Estimates for ideal, clean interfaces

{"formula": "Mo (110) on FeAs₂ (010)", "xc": "ML-r2SCAN+rVV10", "remark": "this method failed a lab check: work of separation", "interface separation energy [J m-2]": 3.4}